# ML estimates for possibly hypothetical materials (not first-principles results)

trigonal CaIr$_2$P$_2$ (P3$_2$21, no. 154), Se-on-P substitution (SeP), defect formation energy minimized over growth conditions by ML-r2SCAN with HSE06 band edges (remark: further charges may be stable) -> E$_{form}$ (E$_F$ at midgap) 2.05 eV
triclinic NaMoSeS (P$\bar{1}$, no. 2), Na antisite on the Mo site (NaMo), defect formation energy minimized over growth conditions by ML-r2SCAN+rVV10 with HSE06 band edges (remark: further charges may be stable) -> E$_{form}$ (E$_F$ at midgap) 2.20 eV
Ca4GeTe2 (I-42d), Te vacancy by an ML model of the study of a defect (r2SCAN+rVV10, against HSE06's band edges) (remark: further charges may be stable) -> ΔH$_f$ of the defect at E$_F$ = E$_{VBM}$ + E$_g$/2 in its most favorable growth limit 0.95 eV
triclinic Li$_8$Ta$_2$O$_9$ (P$\bar{1}$, no. 2), N-on-O substitution (NO), defect formation energy minimized over growth conditions by ML-r2SCAN with HSE06 band edges (remark: further charges may be stable) -> E$_{form}$ (E$_F$ at midgap) 1.24 eV
monoclinic PbTi$_3$O$_7$ (P2$_1$/m, no. 11), F-on-O substitution (FO), defect formation energy minimized over growth conditions by ML-r2SCAN with HSE06 band edges (remark: further charges may be stable) -> E$_{form}$ (E$_F$ at midgap) -0.55 eV
Ga3AlSb4 (P-43m), Sb vacancy, in the growth that favours it most by ML-r2SCAN+rVV10 with HSE06 band edges (remark: further charges may be stable) -> E$_{form}$ (E$_F$ at midgap) 2.98 eV
rhombohedral ordered MgSe$_{0.75}$S$_{0.25}$ (R3m, no. 160), S vacancy (VS), defect formation energy minimized over growth conditions by ML-r2SCAN with HSE06 band edges (remark: further charges may be stable) -> E$_{form}$ (E$_F$ at midgap) 1.09 eV
ZnGa2SiAs4 (I-42m), Tb on Zn's site, in the growth that favours it most by ML-r2SCAN with HSE06 band edges (remark: further charges may be stable) -> E$_{form}$ (E$_F$ at midgap) 2.61 eV
orthorhombic Mg$_2$SiS$_4$ (Pnma, no. 62), P-on-Si substitution (PSi), defect formation energy minimized over growth conditions by ML-r2SCAN with HSE06 band edges (remark: further charges may be stable) -> E$_{form}$ (E$_F$ at midgap) 0.77 eV
ScAlO3 (R-3c), Al on Sc's site, in the growth that favours it most by ML-r2SCAN with HSE06 band edges (remark: further charges may be stable) -> E$_{form}$ (E$_F$ at midgap) 0.81 eV
monoclinic As$_4$Se$_5$ (P2$_1$/m, no. 11), interstitial H (H$_{\mathrm{i}}$) by an ML model of the study of a defect (r2SCAN+rVV10, against HSE06's band edges) (remark: further charges may be stable) -> ΔH$_f$ of the defect at E$_F$ = E$_{VBM}$ + E$_g$/2 in its most favorable growth limit 1.34 eV
trigonal TeSe$_3$ (P3$_1$21, no. 152), interstitial Zr (Zr$_{\mathrm{i}}$) by an ML model of the study of a defect (r2SCAN+rVV10, against HSE06's band edges) (remark: further charges may be stable) -> ΔH$_f$ of the defect at E$_F$ = E$_{VBM}$ + E$_g$/2 in its most favorable growth limit 2.85 eV